Estimates from a network trained on simulations for real and hypothetical materials (not simulated directly)

We ran ML-r2SCAN+rVV10 on Pd (111) in contact with MoSi$_{2}$ (101) (remark: this method failed a lab check) and found that its reversible work per unit area to separate the interface into two free surfaces is 4.34 J/m^2.
We ran ML-r2SCAN+rVV10 on Pt(001) on TaSi2(0001) (C40 structure) (remark: this method failed a lab check) and found that its reversible work per unit area to separate the interface into two free surfaces is 5.43 J/m^2.
We ran ML-r2SCAN+rVV10 on Na (110) in contact with AlF$_{3}$ (01$\bar{1}$2) (remark: this method failed a lab check) and found that its reversible work per unit area to separate the interface into two free surfaces is 0.65 J/m^2.
When Ba(110) on Zr-ended SrZrO3(101) (orthorhombic perovskite structure) is calculated with ML-r2SCAN+rVV10 (remark: this method failed a lab check), the reversible work per unit area to separate the interface into two free surfaces is 1.29 J/m^2.
We ran ML-r2SCAN+rVV10 on CuZn (110) in contact with CaSnO$_{3}$ (001) (remark: this method failed a lab check) and found that its reversible work per unit area to separate the interface into two free surfaces is 1.43 J/m^2.
When K(110) on KMgF3(110) (cubic perovskite structure) is calculated with ML-r2SCAN+rVV10 (remark: this method failed a lab check), the reversible work per unit area to separate the interface into two free surfaces is 0.34 J/m^2.
We ran ML-r2SCAN+rVV10 on Au(001) on TiAl-ended Ti3AlC(001) (antiperovskite structure) (remark: this method failed a lab check) and found that its reversible work per unit area to separate the interface into two free surfaces is 3.42 J/m^2.
We ran ML-r2SCAN+rVV10 on CuPd(110) on ZrSi2(111) (C49 structure) (remark: this method failed a lab check) and found that its reversible work per unit area to separate the interface into two free surfaces is 3.38 J/m^2.
When Nb(110) on Mo2N(101) (anti-anatase structure) is calculated with ML-r2SCAN+rVV10 (remark: this method failed a lab check), the reversible work per unit area to separate the interface into two free surfaces is 4.64 J/m^2.
We ran ML-r2SCAN+rVV10 on Pt (111) in contact with ScN (001) (remark: this method failed a lab check) and found that its reversible work per unit area to separate the interface into two free surfaces is 2.27 J/m^2.
We ran ML-r2SCAN+rVV10 on Re (0001) in contact with HfN (001) (remark: this method failed a lab check) and found that its reversible work per unit area to separate the interface into two free surfaces is 3.60 J/m^2.
When Mo (110) in contact with KCl (001) is calculated with ML-r2SCAN+rVV10 (remark: this method failed a lab check), the reversible work per unit area to separate the interface into two free surfaces is 0.43 J/m^2.
When Au(111) on Si-ended La2SiO5(010) (X1 oxyorthosilicate structure) is calculated with ML-r2SCAN+rVV10 (remark: this method failed a lab check), the reversible work per unit area to separate the interface into two free surfaces is 0.66 J/m^2.
We ran ML-r2SCAN+rVV10 on Pt(111) on YSi(111) (CrB structure) (remark: this method failed a lab check) and found that its reversible work per unit area to separate the interface into two free surfaces is 4.16 J/m^2.
When Ni (001) in contact with corundum-structured Ga$_{2}$O$_{3}$ (11$\bar{2}$0) is calculated with ML-r2SCAN+rVV10 (remark: this method failed a lab check), the reversible work per unit area to separate the interface into two free surfaces is 2.01 J/m^2.
When Cr(110) on Zr-ended SrZrO3(101) (orthorhombic perovskite structure) is calculated with ML-r2SCAN+rVV10 (remark: this method failed a lab check), the reversible work per unit area to separate the interface into two free surfaces is 1.85 J/m^2.